Approximate values: calculated results with some random noise added.

The approximate HSE06 value of the association energy (positive = bound) for neutral defects for Sb on Sn's site next to interstitial H in rutile SnO2 (P42/mnm) is about -0.35 eV.
[approximate HSE06] The association energy (positive = bound) for neutral defects for a pair made of a substitutional B impurity at the Si site and a H interstitial defect in low quartz (silicon dioxide) is about 5.98 eV.
Note that the approximate HSE06 association energy (positive = bound) for neutral defects for a pair made of a substitutional N impurity at the As site and a substitutional Se impurity at the As site in gallium(III) arsenide is 0.45 eV.
Using approximate HSE06, we find that the association energy (positive = bound) for neutral defects for a pair made of a substitutional Mg impurity at the Ga site and a P-site vacancy in gallium(III) phosphide (remark: v_P can rearrange into a lower defect) is about 2.95 eV.
Question: For As on Ge's site next to interstitial O in diamond-cubic Ge (Fd-3m), what is the association energy (positive = bound) for neutral defects in approximate HSE06? Answer: about 0.3 eV.
The approximate HSE06 functional places the association energy (positive = bound) for neutral defects for a pair made of O on the N site and a Si-site vacancy in disilicon dinitride oxide (Cmc2₁) (remark: O_N–v_Si can rearrange into a lower defect; v_Si can rearrange into a lower defect) at 4.45 eV.
